A fitted model's guesses for materials that may not exist (not calculations)

crystal, space group, functional, remark, result
Lu6RuO12, R-3, ML-r2SCAN, -, interband ε2 (0.5 eV) 4.4
Ba2YAlTe5, P2_12_12_1, ML-HSE06, -, estimated least direct gap 1.9 eV
YBiTe, P4/nmm, ML-r2SCAN+rVV10, -, states at Fermi level with spin-orbit coupling 0.16 per eV per atom
NaPF6·H2O, Pnna, ML-r2SCAN, -, electron density of states mass 0.6 m_e
Y2Au3AlSi4, P-4m2, ML-r2SCAN, -, interband ε2 (5 eV) 7.7
Y4Sc3Fe2Ni6B2Os, P6422, ML-r2SCAN, -, lead of parallel spins over the best other order -19 meV per magnetic atom
BaCaNi2P2, P-3m1, ML-r2SCAN, -, reflectance (550 nm) 46 %
amorphous Ge43In35Co22 oxide, -, ML-r2SCAN+rVV10, a learned potential made the glass, mean bond length 1.98 Å